Estimates, from a fitted model

# ML-estimated volume per atom [Å³]; ML-estimated Debye temperature [kelvins]; ML-estimated rigidity modulus [GPa]; ML-estimated bulk modulus [GPa]
LuH₅C₄SN₂O₇ | 10.4 325 16.0 32.1
Ca₂MgVSe₆ | 24 226 19.6 46.2
ZrCsMnF7 | 16.0 290 23.7 46.9
V₃H₆P₅NO₇ | 12.2 388 25.0 36.1
Dy₄V₅Si₄O₂₂ | 11.3 525 76 160
Tm₇Sn₂₃Co₆ | 22 254 41.8 86
NdMgB | 20 340 39.1 65
KGa(PbO₃)(OH)₂ | 12.6 311 27.7 57
Ca₂EuBr₇ | 33 155 9.2 19.1
AsBeK | 23 351 28.8 38.1
CuH₄C₄S₄N₆ | 13.7 251 7.7 14.0
InC₈O₅ | 15.4 250 8.5 15.5
Nd₃Hf₃Co₇Ge₁₁ | 16.6 369 68 133
Rh₂OsCo | 13.2 406 139 270
Ce₂Si₉CoGe₂ | 17.7 422 65 103
K₂Sm₂TaHO₇ | 14.7 348 44.5 82
SnY₂Te₄ [Pnma, No. 62] | 33 194 21.6 40.4
BaV₂Pb₂O₈ | 15.4 262 26.1 55
SbO₂I₃ | 30 142 9.6 15.1
Rb3W2Cl9 | 27 161 8.8 17.8
Fe₅Ge₃O₁₃ [P6₃/m, No. 176] | 11.4 527 60 138
InC3S2F7 | 15.7 182 5.8 10.6
SrTa₄P₂ [R3̄m, No. 166] | 18.3 293 74 147
Ce₀.₈Y₀.₂ [P6₃/mmc, No. 194] | 34 143 13.9 23.5